These calculated values have been blurred a little, so none is exact

We ran approximate HSE06 on Li on Al's site next to a vacancy of N in wurtzite AlN in P63mc and found that its (-/2-) charge transition level above the VBM is 5.54 eV.

When a Ti–vacancy defect pair (Ti_Hf–V_Hf) in monoclinic HfO₂ in P2₁/c, no. 14 is calculated with approximate HSE06 (remark: the host may rearrange around Ti_Hf–v_Hf(-1); Ti_Hf–v_Hf can rearrange into a lower defect; the host may rearrange around v_Hf(-1)), the association energy ((Ti_Hf–V_Hf) (q = -1) formed from Ti_Hf (q = 0) + V_Hf (q = -1), energy released on pairing) is 0.13 eV.

When a La–Sr defect pair (La_Hf–Sr_Hf) in monoclinic ZrHfO₄ in Pc, no. 7 (an ordered alloy) is calculated with approximate HSE06 (remark: the host may rearrange around La_Hf–Sr_Hf(+2); the host may rearrange around La_Hf–Sr_Hf(+1)), the (2+/+) charge transition level above the VBM is 0.77 eV.

We ran approximate HSE06 on a Be–Mg defect pair (Be_Ga–Mg_Ga) in β-Ga₂O₃ and found that its association energy ((Be_Ga–Mg_Ga) (q = 0) formed from Be_Ga (q = 0) + Mg_Ga (q = 0), energy released on pairing) is 1.09 eV.